A fitted model's guesses for materials that may not exist (not calculations).

Compound	Space group	Method	Remark	Result
NaTaO3/Ba0.5Sr0.5Sn0.75Ge0.25O3 on LaLuO3(001)	-	an ML model of a dielectric-dependent hybrid + spin-orbit coupling	this method failed a lab check	E_c(Ba0.5Sr0.5Sn0.75Ge0.25O3) - E_c(NaTaO3) -1.17 eV
Cr(110)/ML BiOCl	-	ML-r2SCAN+rVV10	-	unrelaxed work of separation W_sep 1.52 J/m2
SrBi2Te4	Cmcm	ML-r2SCAN+rVV10	-	average electron effective mass 0.206 m0
Ta(100)/ML ZrS3	-	ML-r2SCAN+rVV10	-	unrelaxed work of separation W_sep 6.49 J/m2